According to ML-DFT-r2SCAN, LiMnVO4 (Cmcm, orthorhombic) has an ionic permittivity of 7.7.
According to ML-DFT-r2SCAN, NaPO3 (R3c, rhombohedral) has a largest longitudinal piezoelectric charge coefficient of 11.3 pC/N.
At the ML-r2SCAN+U+rVV10 level, LiSn2O7 (C2/c) shows a V/N of 12.3 Å³ per atom.
At the ML-DFT-r2SCAN level, FeNi2PdMo (P4/mmm, tetragonal) shows a log-log slope of magnetic moment versus volume of 0.92.
At the ML-DFT-r2SCAN level, Ac2Mg2Sc3Al16 (I4/mmm, tetragonal) shows a wavelength of the reflectance dip of 541 nm.
At the ML-DFT-r2SCAN level, BaNi3O4 (Fmmm) shows an elastic constant C12 of 68 GPa.
According to ML-DFT-r2SCAN, Ca2AgSi3 (Fmmm, orthorhombic) has a V/N of 21.5 Å³ per atom.
According to ML-DFT-r2SCAN, Ca2LiAu2In3 (Cm) has an interband imaginary permittivity ε″ at 5 eV of 4.15.
At the ML-DFT-r2SCAN level, PtTi2Ga4 (I4/mmm, tetragonal) shows an elastic constant C66 of 95.6 GPa.
At the ML-DFT-r2SCAN level, AlF3 (R-3c, rhombohedral) shows a dE_g/dP of 109 meV/GPa.
At the ML-r2SCAN+rVV10 level, Rb2WS4 (Pnma, orthorhombic) (at 300 K) shows an anharmonic linewidth/frequency (heat-capacity-weighted, %) of 6.51.
At the ML-DFT-r2SCAN level, ScZr3Ta8 (P3m1, trigonal) shows a hyperbolic window width of 0.000 eV.
According to ML-DFT-r2SCAN, ZnHfF6 (Cc) (at 300 K) has a median group velocity of heat-carrying phonons of 2.08 km/s.
According to ML-DFT-HSE06, SrFeNbO5 (C2/c, monoclinic) has a reflectivity below the band gap of 0.124.
According to ML-DFT-r2SCAN, Sc2MnSi5 (I4/mmm, tetragonal) has an interband imaginary permittivity ε″ at 1.5 eV of 30.8.
At the ML-r2SCAN+rVV10 with HSE06 band edges level, I4/mmm In(001) on P-31m CaSb2O6(10-12) (remark: this method failed a lab check) shows a p-SBH of 4.11 eV.
At the ML-r2SCAN+rVV10 level, C5H2S4 (P212121) shows a transverse elastic wave velocity vt of 1.87 km/s.
At the ML-DFT-r2SCAN level, La2Al2PtW (I4mm, tetragonal) shows a plasma frequency along the direction where it is lowest of 2.25 eV.
According to ML-DFT-r2SCAN, Fe2Rh2Ga (R-3m, rhombohedral) has an interband imaginary permittivity ε″ at 1.25 eV of 25.4.
According to ML-DFT-r2SCAN, Fr3Hg15PCl38 (C2/m, monoclinic) has an electronic band gap at the r2SCAN level without SOC of 2.51 eV.
At the ML-DFT-HSE06 level, Y2CoHfO6 (Cm, monoclinic) shows a highest magnetic moment on any atom of 2.60 μB.
According to ML-r2SCAN+rVV10, Ta3SeS3 (P21/m) has a vibrational contribution to the free energy at 100 K of 37.2 meV per atom.
At the ML-r2SCAN+U level, PbLa2CeW4O14 (C2/m) shows a volumetric mass density of 8.83 g cm⁻³.
According to ML-DFT-r2SCAN, ScZn6 (P4/nbm, tetragonal) has an imaginary dielectric function ε2(633 nm) of 26.2.